Machine-learning estimates (not simulated directly)

Formula, Method, Remark, Result
amorphous Si52Zn48 oxynitride with 47% N, ML-r²SCAN+rVV10, a learned potential made the glass, formation energy per atom (E_form) -1.60 eV/atom
Pd(001)/SnO2-terminated BaSnO3(001), ML-r²SCAN+rVV10, this method failed a lab check, interfacial work of separation 1.84 J/m²